Surrogate-model predictions

| Crystal | Symmetry | Case | Theory | Result |
|---|---|---|---|---|
| zinc-blende GaP | F-43m | Hf on Ga's site next to interstitial Be | surrogate DFT-HSE06 | binding energy of the complex for neutral pair from neutral constituents (positive means attraction) 0.4 eV |
| Si-I | - | defect pair of the C interstitial and substitutional F | estimated DFT-HSE06 | binding energy of the complex for (F_Si-C_i)^{+} from F_Si^{+} + C_i^{0} (positive means attraction) 3.3 eV |
| zinc-blende GaAs | F-43m | As on Ga's site next to Lu on Ga's site | surrogate DFT-HSE06 | binding energy of the complex for (As_Ga-Lu_Ga)^{2+} from As_Ga^{2+} + Lu_Ga^{0} (positive means attraction) 0.08 eV |
| sinoite (Si2N2O) | - | defect pair of the F interstitial and Fe incorporated on the Si sublattice | estimated DFT-HSE06 | binding energy of the complex for (Fe_Si-F_i)^{0} from Fe_Si^{0} + F_i^{0} (positive means attraction) 1.2 eV |
| zinc-blende InP | F-43m | defect pair of Zr incorporated on the In sublattice and Hf incorporated on the In sublattice | ML-estimated DFT-HSE06 | binding energy of the complex for neutral pair from neutral constituents (positive means attraction) -0.29 eV |
| o-HfO2 | Pca21 | defect pair of W incorporated on the Hf sublattice and Ni incorporated on the Hf sublattice | ML-estimated DFT-HSE06 | binding energy of the complex for (Ni_Hf-W_Hf)^{7-} from Ni_Hf^{3-} + W_Hf^{4-} (positive means attraction) -0.89 eV |
| 4H-SiC | - | defect pair of the Cl interstitial and F incorporated on the C sublattice | ML-DFT-HSE06 | binding energy of the complex for (F_C-Cl_i)^{2+} from F_C^{+} + Cl_i^{+} (positive means attraction) 2.21 eV |
| wurtzite GaN | P63mc | defect pair of La incorporated on the Ga sublattice and B incorporated on the Ga sublattice | ML-predicted DFT-HSE06 | binding energy of the complex for E_F at midgap (positive means attraction) 0.57 eV |
| rutile GeO2 | P42/mnm | interstitial Fe next to interstitial Ge | ML-predicted DFT-HSE06 | binding energy of the complex for (Fe_i-Ge_i)^{6+} from Fe_i^{2+} + Ge_i^{4+} (positive means attraction) -1.89 eV |
| sapphire (Al2O3) | - | defect pair of the Ni interstitial and Hf incorporated on the Al sublattice | ML-predicted DFT-HSE06 | binding energy of the complex for (Hf_Al-Ni_i)^{0} from Hf_Al^{0} + Ni_i^{0} (positive means attraction) 1.04 eV |
| HfSiO4 | I41/amd | Ga on Si's site next to Ta on Si's site | ML-estimated DFT-HSE06 | binding energy of the complex for E_F at midgap (positive means attraction) 0.38 eV |
| diamond (C) | - | defect pair of the N interstitial and substitutional B | ML-DFT-HSE06 | binding energy of the complex for (B_C-N_i)^{+} from B_C^{-} + N_i^{+} + h⁺ (positive means attraction) 2.15 eV |
| 2H-WS2 | P63/mmc | C on S's site next to Sn on W's site | estimated DFT-HSE06 | binding energy of the complex for (C_S-Sn_W)^{-} from C_S^{0} + Sn_W^{-} (positive means attraction) 0.5 eV |
| zinc-blende CdTe | F-43m | defect pair of the Li interstitial and Na incorporated on the Cd sublattice | ML-estimated DFT-HSE06 | binding energy of the complex for (Na_Cd-Li_i)^{0} from Na_Cd^{-} + Li_i^{+} (positive means attraction) 0.46 eV |
| h-BN | - | defect pair of the K interstitial and As incorporated on the N sublattice | ML-DFT-HSE06 | binding energy of the complex for (As_N-K_i)^{2+} from As_N^{+} + K_i^{+} (positive means attraction) -0.61 eV |
| ordered Hf0.5Zr0.5O2 | Pc | defect pair of the Na interstitial and La incorporated on the Zr sublattice, alloy in an ordered configuration | ML-DFT-HSE06 | binding energy of the complex for (La_Zr-Na_i)^{2-} from La_Zr^{-} + Na_i^{-} (positive means attraction) 0.3 eV |